Estimates, from a fitted model

Columns: ML-estimated ionization energy [eV]; ML-estimated band gap energy [electron-volts]; ML-estimated formation enthalpy [eV/atom]; ML-estimated highest phonon frequency [cm⁻¹]
Rb<sub>2</sub>CsAs: 1.77, 0.86, -0.45, 109
SiH<sub>5</sub>CI<sub>3</sub>N<sub>2</sub>: 5.72, 2.60, -0.42, 2966
Sc<sub>2</sub>Ta<sub>3</sub>N<sub>7</sub>: 4.68, 1.23, -1.51, 813
SrCaAl<sub>2</sub>Ge<sub>2</sub>N<sub>6</sub>: 4.68, 3.80, -1.07, 874
BaCl3GeH5N2: 6.75, 4.38, -1.00, 2380
Pm-3m InH<sub>5</sub>CBr<sub>3</sub>N<sub>2</sub>: 6.49, 3.04, -0.49, 3124
ZrS<sub>0.2</sub>Se<sub>1.8</sub>: 6.25, 1.07, -1.53, 294
BaCuSeCl: 5.00, 2.86, -1.71, 215